# A fitted model's guesses for materials that may not exist

MnCuO₂ in Pnma / ML-DFT-r2SCAN / elastic shear modulus: 44.2 GPa
SrBaS₂O₈ in P4₃32, point defect Br_O, defect formation energy minimized over growth conditions / ML-r2SCAN with HSE06 band edges (remark: further charges may be stable) / E_form (E_F at midgap): 2.46 eV